Estimates, from a fitted model

For each compound: ML-estimated highest phonon frequency [cm-1]; ML-estimated bulk modulus [GPa]; ML-estimated Debye temperature Θ_D [kelvin]
Tb5AlS9 (P-1) | 417, 78, 295
Cr6La2Ni3S15 | 385, 80, 361
YIrO4 | 692, 180, 412
CaIr0.22Rh0.78O3 | 672, 170, 447
Pr(LiO)3 | 643, 90, 549
Rb2NaYBr6 | 208, 16, 153
Tb3CBr5 | 443, 28, 179
Ti4GaN3 | 590, 220, 699
NaLu(WO4)2 | 924, 120, 315
SrGd2NiO5 | 746, 140, 366
CuS2Cl | 429, 30, 231
LaGa1.07Si0.93 | 362, 80, 413
Mn(BrO3)2 | 899, 21, 247
Mg2In2Se5 | 346, 39, 206
KAuLi2N2 | 933, 39, 266
LiAlCl3.6Br0.4 | 547, 12, 198
Ge3H24C6Se4N6 | 3061, 12, 248
Ni(HSe)2 | 1963, 30, 231